ML-r²SCAN+rVV10 predicts that monolayer phosphorene on RhTe2 has a W<sub>ad</sub> (unrelaxed) of 0.34 J m⁻². ML-r2SCAN predicts that the (010) surface of WRu6Al5 (Cmmm) has a surface formation energy of 2.47 J m⁻². ML-r2SCAN predicts that amorphous Co70Ge16Ba5B9 (remark: a learned potential made the glass; the modulus is about 15% above a fully relaxed glass's) has a modulus of elasticity of 109 GPa. ML-r2SCAN predicts that Sb<sub>3</sub>Rh in contact with zirconia (remark: a learned potential made the glass; this method failed a lab check) has a metal gate effective work function of 4.70 eV.